Learned estimates of DFT results for known or invented materials.

Formula; Symmetry; System; Method; Result
monoclinic Mg₂Ta₂O₇; C2/m; at 300 kelvin; ML-r2SCAN; isotopically pure lattice thermal conductivity 2.96 W/(m K)
monoclinic PbSnS₂; P2₁/c; temperature: 300; ML-r2SCAN+rVV10; mean lattice thermal conductivity with one isotope of each element at 300 K by the Boltzmann equation in r2SCAN 1.26 W/(m K)
NaInSb3As; Pnma; at 300 K; ML-r2SCAN; isotopically pure lattice thermal conductivity 0.89 W/(m K)
monoclinic ZnGa₂Si₂O₈; C2/c; at 300 kelvin; ML-r2SCAN; isotopically pure lattice thermal conductivity 3.4 W/(m K)